{"compound": "CaSm2FeS5 (112) surface", "space_group": "I4/mcm, no. 140", "method": "ML-r²SCAN", "ΔE_ads(HCOO) at the r²SCAN level [eV]": -2.26}
{"compound": "Li3Zn10In12Ni5 (010) surface", "space_group": "Cmm2, no. 35", "method": "an ML model of the study of adsorption in HSE06 (starting from r²SCAN+rVV10's structures)", "hybrid-DFT (HSE06) adsorption energy for *H [eV]": -0.25}
{"compound": "Rb2BeSnTe4 (001) surface", "space_group": "I-42m, no. 121", "method": "an ML model of the study of adsorption in HSE06 (starting from r²SCAN's structures)", "hybrid-DFT (HSE06) adsorption energy for *S [eV]": 0.35}
{"compound": "CuPtTe (001) surface", "space_group": "P4/nmm, no. 129", "method": "an ML model of the study of adsorption in HSE06 (starting from r²SCAN's structures)", "hybrid-DFT (HSE06) adsorption energy for *H [eV]": 0.50}
{"compound": "Al2SiTe", "space_group": "I-42d", "system": "(110) surface", "method": "ML-RPBE", "RPBE adsorption energy of H [eV]": -0.06}
{"compound": "NbCuGe (100) surface", "space_group": "Pnma, no. 62", "method": "ML-r²SCAN", "S adsorption energy (r2SCAN) [eV]": -2.34}
{"compound": "ReB2 (0001) surface", "space_group": "P63/mmc, no. 194", "method": "an ML model of the study of adsorption in HSE06 (starting from r²SCAN+rVV10's structures)", "hybrid-DFT (HSE06) adsorption energy for *H [eV]": -0.91}
{"compound": "AgGaAl5 (211) surface", "space_group": "P4/mmm, no. 123", "method": "ML-r²SCAN", "H adsorption energy (r2SCAN) [eV]": -0.08}
{"compound": "Ba3Mo2O7 (001) surface", "space_group": "I4/mmm, no. 139", "method": "ML-r²SCAN", "N adsorption energy (r2SCAN) [eV]": 1.62}
{"compound": "ordered Zr0.5Ti0.5W4 (201) surface", "space_group": "P4/m, no. 83", "method": "an ML model of the study of adsorption in HSE06+D4 (starting from r²SCAN's structures)", "ΔE_ads of O (HSE06-D4) [eV]": -2.60}
{"compound": "Sc2S3", "space_group": "C2/m", "system": "(10-1) surface", "method": "ML-RPBE", "RPBE Ead(OH) [eV]": 0.71}
{"compound": "Ba2SnTiO6 (001) surface", "space_group": "P4mm, no. 99", "method": "ML-RPBE", "RPBE adsorption energy of H [eV]": 0.17}
{"compound": "Nb3Ni (100) surface", "space_group": "Pm-3n, no. 223", "method": "ML-r²SCAN", "H adsorption energy (r2SCAN) [eV]": -1.02}
{"compound": "ZrVN2", "space_group": "Pmmn", "system": "(001) surface", "method": "ML-r²SCAN", "F adsorption energy (r2SCAN) [eV]": -1.96}
{"compound": "Ca2Ti7V6Te10Se12 (001) surface", "space_group": "C2/m, no. 12", "method": "ML-RPBE", "RPBE adsorption energy of N [eV]": 0.84}
{"compound": "TiFePd6", "space_group": "P63/mmc", "system": "(10-10) surface", "method": "ML-r²SCAN", "S adsorption energy (r2SCAN) [eV]": -2.18}